Task: estimate the ML-r²SCAN result for FeCo6Au [P-6m2].
Answer: reflectance at 450 nm 65 %

Q: What does ML-r²SCAN give for In₅Hf₂Ge [Pmmm, orthorhombic]?
A: The interband contribution to ε_2 at 1.25 eV is 35.

Task: estimate the ML-r²SCAN result for MgSnCrO6 [P42nm].
Answer: C12 174 GPa

Q: What does ML-r²SCAN+rVV10 with HSE06 band edges give for Ag₂BaS₂ (101̄1)/MgB₇ (001)?
A: The conduction band offset ΔE_c (positive if lower in MgB₇) is -0.6 eV.

Q: What does ML-r²SCAN+rVV10 and r²SCAN give for BiMgSr₂As [Cmc2₁, orthorhombic]?
A: The polaronic binding energy of a hole is 18 meV.

Q: What does ML-r²SCAN give for WRu₃Ca₄ [P2₁/m, monoclinic]?
A: The width of the photon-energy range with hyperbolic dispersion is 0.01 eV.

Q: What does ML-r²SCAN give for CuPtLaSi₂ [I4̄m2, tetragonal]?
A: The plasmonic figure of merit −ε′/ε″ at 633 nm is 0.0.

Task: estimate the ML-r²SCAN+rVV10 result for PbMg₂CuSe₄ [Imm2, orthorhombic].
Answer: density of states at the Fermi energy 0.35 per eV per atom

Q: What does ML-HSE give for Au₂BaSr₄O₈ [I4/mmm, tetragonal]?
A: The predicted E_g (direct) is 2.9 eV.

Task: estimate the ML-r²SCAN result for Rh₂Zn₇Cd₃CuTlS₁₃ [Cm, monoclinic].
Answer: highest magnetic moment on any atom 0.8 Bohr magnetons

Task: estimate the ML-r²SCAN shifted to the HSE06 gap result for AcBi2O4Br [P4/mmm].
Answer: E_onset (direct absorption, α = 1/μm) 2.9 eV

Task: estimate the ML-r²SCAN+rVV10 with HSE06 band edges result for R-3m Ba3As2O8(0001) on Fd-3m Ge(111).
Answer: conduction band offset ΔE_c (positive if lower in Ge) 3.7 eV